ML estimates for materials that may not exist

ThFe3Ga2 (space group P6/mmm, no. 191), (30-31) surface by ML-r²SCAN -> surface energy σ 1.65 J m-2
Ba5Th2Po2CO15 (space group R-3, no. 148) by ML-HSE06 -> clamped-ion dielectric permittivity ε(∞) 4.29
IrVTe4 (space group Cm, no. 8), (100) surface by ML-r²SCAN -> surface energy σ 0.12 J m-2
HgV2O6 (space group C2/m, no. 12), O self-interstitial (O_i), in the growth regime where the defect forms most readily by ML-r2SCAN with HSE06 band edges (remark: further charges may be stable) -> defect formation energy at mid-gap 2.33 eV
Sr6InSn2P6Pt3 (space group R3, no. 146) by ML-r²SCAN -> G-modulus 33.6 GPa
ZnSnP2 (100) [I-42d] on a ZnF2 (100) [P4_2/mnm] substrate, coincidence cell 2 by ML-r2SCAN+rVV10 with HSE06 band edges -> valence band lineup (ZnSnP2 measured from ZnF2) 4.16 eV
PdGa contact to H-terminated diamond (001) by ML-r2SCAN with HSE06 band edges (remark: this method failed a lab check) -> n-type Schottky barrier height 4.91 eV
In0.4375Al0.5625As0.5Sb0.5/GaSb interface (substrate: GaSb(001)) by ML-HSE06+SOC (remark: this method failed a lab check) -> conduction band lineup (GaSb measured from In0.4375Al0.5625As0.5Sb0.5) -0.02 eV